Estimated by a model fitted to DFT

surrogate r2SCAN+rVV10 run on Cmc21 Cs2Se3 (010)/P4/nmm NdOBr (001) interface finished: W_sep = 0.21 J/m2
surrogate r2SCAN+rVV10 run on I4/mmm Ba2ZnN2 (001)/P42/mnm GeO2 (100) interface finished: W_sep = 0.97 J/m2
surrogate r2SCAN+rVV10 run on Fd-3m LaRu2 (111)/R-3m Sr3P2O8 (0001) interface (remark: this method failed a lab check: work of separation) finished: W_sep = 1.32 J/m2
surrogate r2SCAN+rVV10 run on P42/mnm TaO2 (100)/Fm-3m PaAs (100) interface finished: W_sep = 1.74 J/m2
surrogate r2SCAN+rVV10 run on Fm-3m NiSi2 (111)/P21/c BaO2H2 (001) interface (remark: this method failed a lab check: work of separation) finished: W_sep = 1.06 J/m2
surrogate r2SCAN+rVV10 run on Pnma SrZrO3 (010)/P4mm BaTiO3 (100) interface finished: W_sep = 3.09 J/m2
surrogate r2SCAN+rVV10 run on Fm-3m Ni(100) on Fm-3m Ag(100) finished: W_sep = 2.99 J/m2
surrogate r2SCAN+rVV10 run on Fm-3m HoS (100)/P63/mmc Zn (0001) interface finished: W_sep = 1.2 J/m2
surrogate r2SCAN+rVV10 run on Pnma PdSi (101)/Fm-3m Ir (110) interface finished: W_sep = 4.36 J/m2
surrogate r2SCAN+rVV10 run on interface between CoAl (110) and TaSi2 (11−21) (remark: this method has passed no lab check, and failed one on pairs that react) finished: W_sep = 3.58 J/m2
surrogate r2SCAN+rVV10 run on interface between La (001) and corundum-structured In2O3 (0001) (remark: this method failed a lab check: a work of adhesion's change between two substrates) finished: W_sep = 3.23 J/m2
surrogate r2SCAN+rVV10 run on P42/mnm IrO2 (110)/R-3 Y6WO12 (01-12) interface (remark: this method failed a lab check: work of separation) finished: W_sep = 1.93 J/m2
surrogate r2SCAN+rVV10 run on P63/mmc Nb2GaC (0001)/Pnma MoGe2 (001) interface finished: W_sep = 4.24 J/m2
surrogate r2SCAN+rVV10 run on Fdd2 Y3Ge5 (011)/Pnma SrRuO3 (010) interface finished: W_sep = 3.33 J/m2
surrogate r2SCAN+rVV10 run on R-3c NaNO3 (10-11)/R-3m B6O (01-12) interface finished: W_sep = 1.35 J/m2
surrogate r2SCAN+rVV10 run on Im-3m Nb (110)/Fd-3m LiGa (111) interface finished: W_sep = 2.14 J/m2
surrogate r2SCAN+rVV10 run on P-3m1 HfTe2 (0001)/Pm-3m YZn (110) interface finished: W_sep = 1.32 J/m2
surrogate r2SCAN+rVV10 run on Pt3Sn(111) on WO3(−101) (monoclinic tungsten trioxide structure) (remark: this method failed a lab check: a work of adhesion's change between two substrates) finished: W_sep = 0.63 J/m2
surrogate r2SCAN+rVV10 run on Pm-3m Ni3Si (100)/Pbam Ti9Se2 (010) interface finished: W_sep = 3.91 J/m2
surrogate r2SCAN+rVV10 run on P-4m2 InGaSb2(001) [zincblende (100)] on Fd-3m C(100) finished: W_sep = 2.07 J/m2
surrogate r2SCAN+rVV10 run on I4/mcm Co2B (101)/C2/m CuAl (10-1) interface finished: W_sep = 4.03 J/m2
surrogate r2SCAN+rVV10 run on Fm-3m CaTe (100)/Fm-3m KCl (110) interface finished: W_sep = 0.34 J/m2
surrogate r2SCAN+rVV10 run on P-3m1 MgBe2N2 (10-11)/Cmc21 BaZnF4 (010) interface finished: W_sep = 0.83 J/m2
surrogate r2SCAN+rVV10 run on R-3m PtCoO2(0001) on Fddd TiGe2(010) finished: W_sep = 5.32 J/m2